Task: estimate the ML-r2SCAN+rVV10 shifted to the HSE06 gap result for RaSb2F12 (P-1).
Answer: direct-transition absorption coefficient α(589 nm) 0.0 per μm

Q: What does ML-r2SCAN+rVV10 give for ordered CsTe₀.₅Se₁.₅ (P2₁/c, #14)?
A: The predicted smallest direct gap is 2.12 eV.

Q: What does ML-r2SCAN + spin-orbit coupling give for Mg3P14 (P21/c)?
A: The conduction-band spin-splitting coefficient α is 0.0000 eV Å.

Q: What does ML-r2SCAN meta-GGA give for Pt6Rh5N (Immm)?
A: The Poisson coefficient is 0.349.

Q: What does ML-r2SCAN+rVV10 give for Sn₂SeO (Pmn2₁, #31)?
A: The vibrational free energy at 600 K is -177 meV per atom.

Q: What does ML-r2SCAN meta-GGA give for IrAlMg₂O₆ (Fm-3m, #225)?
A: The fractional change in magnetic moment per fractional change in volume is 0.36.

Task: estimate the ML-r2SCAN shifted to the HSE06 gap result for Pb₁₀Sn₁₄CaS₃₉ (I4₁22, #98).
Answer: η_max of an ideal 0.5 μm thick solar cell (direct transitions only) 17.7 %

Task: estimate the ML-r2SCAN+rVV10 result for a neutral V_La center in La₃Li₃As₄ (I-43d, #220) (La-rich growth conditions).
Answer: total moment difference (final − initial) 1.01 μB

Q: What does ML-r2SCAN+rVV10 give for the La(111)–V-ended V₃Si(111) interface (remark: this method failed a lab check)?
A: The contact angle is 0 deg.

Q: What does ML-r2SCAN+rVV10 give for the Re(0001)–Pd-ended PdCoO₂(0001) interface (remark: this method failed a lab check)?
A: The work of adhesion W_ad (at most 2γ_metal) is 5.1 J/m^2.

Q: What does ML-r2SCAN meta-GGA give for Y2In3Fe3Sn3 (Cmmm)?
A: The volume per atom is 21.5 Å³ per atom.

Q: What does ML-r2SCAN + spin-orbit coupling give for Cs₄ScCd₂SnTe₄Pb (C222₁, #20)?
A: The conduction-band spin-splitting coefficient α is 0.2907 eV Å.